Estimates for ideal, clean interfaces

P4/mbm Nb3Si2(110) on I4/m CsAgO(110); ML-predicted r²SCAN+rVV10 (remark: this method failed a lab check: work of separation); ideal work of separation (W_sep) 1.62 J m-2
pyrite-type CuS₂ (100) on a cubic LuMg (100) substrate; ML-predicted r²SCAN+rVV10; ideal work of separation (W_sep) 5.57 J m-2
Ga (010)/Sr-ended SrZrO₃ (101) interface; ML-predicted r²SCAN+rVV10 (remark: this method failed a lab check: a work of adhesion's change between two substrates); separation work 0.86 J m-2
P63/mmc NiSb(0001) on Pm-3m SrHg(100); ML-predicted r²SCAN+rVV10; ideal work of separation (W_sep) 2.22 J m-2
cubic PbS (100) on a zinc-blende AlSb (100) substrate; ML-predicted r²SCAN+rVV10; ideal work of separation (W_sep) 0.83 J m-2
cubic BaMoO₃ (110) on a B2 ErMg (100) substrate; ML-predicted r²SCAN+rVV10; ideal work of separation (W_sep) 2.86 J m-2
tetragonal BaO₂ (110) on a cubic PbSe (110) substrate; ML-predicted r²SCAN+rVV10; ideal work of separation (W_sep) 0.48 J m-2
bcc Li (110) on a rhombohedral Al₄C₃ (0001) substrate; ML-predicted r²SCAN+rVV10 (remark: this method failed a lab check: work of separation); ideal work of separation (W_sep) 1.03 J m-2
hexagonal Ti₃Se₄ (101̄0) on a cubic Gd₃Ga₅O₁₂ (110) substrate; ML-predicted r²SCAN+rVV10 (remark: this method failed a lab check: work of separation); ideal work of separation (W_sep) 1.99 J m-2
cubic Ba₃SnO (110) on a cubic Ho₂O₃ (110) substrate; ML-predicted r²SCAN+rVV10 (remark: this method failed a lab check: work of separation); ideal work of separation (W_sep) 1.18 J m-2
P6/mmm NbB2(0001) on I4/mcm Mo5Si3(101); ML-predicted r²SCAN+rVV10; ideal work of separation (W_sep) 4.88 J m-2
cubic Li₂S (111) on a SnSe (100) (Pnma) substrate; ML-predicted r²SCAN+rVV10; ideal work of separation (W_sep) 0.35 J m-2
rosiaite-type PbSb₂O₆ (101̄2) on a cubic PbTe (100) substrate; ML-predicted r²SCAN+rVV10; ideal work of separation (W_sep) 0.63 J m-2
orthorhombic InGaN₂ (010) [wurtzite (10-10)] on an orthorhombic BaI₂ (101) substrate; ML-predicted r²SCAN+rVV10; ideal work of separation (W_sep) 0.78 J m-2
bcc Ta (110) on a tetragonal CuInSe₂ (110) substrate; ML-predicted r²SCAN+rVV10 (remark: this method failed a lab check: work of separation); ideal work of separation (W_sep) 2.69 J m-2
I4/mmm Pa(101) on I4/mmm Gd2BiO2(103); ML-predicted r²SCAN+rVV10; ideal work of separation (W_sep) 3.16 J m-2
tetragonal Hf₂Si (211) on a tetragonal FePt (001) substrate; ML-predicted r²SCAN+rVV10; ideal work of separation (W_sep) 4.91 J m-2
trigonal Ti₆O (0001) on a hexagonal PbI₂ (0001) [4H polytype] substrate; ML-predicted r²SCAN+rVV10 (remark: this method failed a lab check: work of separation); ideal work of separation (W_sep) 1.47 J m-2
orthorhombic Ag₅SbS₄ (110) on a monoclinic Ba₂Bi₂O₅ (101̄) substrate; ML-predicted r²SCAN+rVV10; ideal work of separation (W_sep) 0.58 J m-2
orthorhombic HfSi₂ (021) on a cubic Ge (111) substrate; ML-predicted r²SCAN+rVV10 (remark: this method failed a lab check: work of separation); ideal work of separation (W_sep) 1.74 J m-2
tetragonal MnIr (101) on a cubic Pd₁₃Te₃ (111) substrate; ML-predicted r²SCAN+rVV10; ideal work of separation (W_sep) 3.39 J m-2
Chevrel-phase Mo₃Te₄ (101̄1) on a trigonal Ti₃O (101̄0) substrate; ML-predicted r²SCAN+rVV10; ideal work of separation (W_sep) 2.24 J m-2
Imma Zn2SnO4(100) [spinel (110)] on Pnma LaYO3(001); ML-predicted r²SCAN+rVV10; ideal work of separation (W_sep) 2.12 J m-2
hexagonal CrSb (101̄0) on a cubic TiC (100) substrate; ML-predicted r²SCAN+rVV10; ideal work of separation (W_sep) 1.85 J m-2
R-3m CuRhO2(01-12) on R-3m LiRhO2(10-14); ML-predicted r²SCAN+rVV10; ideal work of separation (W_sep) 2.51 J m-2
Sc (0001)/BaWO₄ (101) interface; ML-predicted r²SCAN+rVV10 (remark: this method failed a lab check: a work of adhesion's change between two substrates); separation work 1.05 J m-2
P4/nmm ThOTe(001) on I4/mmm Ba2ZrO4(001); ML-predicted r²SCAN+rVV10; ideal work of separation (W_sep) 0.39 J m-2
B2 HoRh (110) on a monoclinic Sb₂AsS₂ (201̄) substrate; ML-predicted r²SCAN+rVV10 (remark: this method failed a lab check: work of separation); ideal work of separation (W_sep) 1.95 J m-2
Sb(0001) on SrMoO3(110) (cubic perovskite structure); ML-predicted r²SCAN+rVV10 (remark: this method has passed no lab check, and failed one on pairs that react); separation work 0.55 J m-2
β-Mo₂N (001) on a cubic CsAu (100) substrate; ML-predicted r²SCAN+rVV10 (remark: this method failed a lab check: work of separation); ideal work of separation (W_sep) 1.48 J m-2
Pm-3m SrHg(111) on Fm-3m Na2Se(111); ML-predicted r²SCAN+rVV10 (remark: this method failed a lab check: work of separation); ideal work of separation (W_sep) 0.45 J m-2
tetragonal Nb₃Si (100) on a pyrochlore Bi₂Ir₂O₇ (100) substrate; ML-predicted r²SCAN+rVV10; ideal work of separation (W_sep) 3.69 J m-2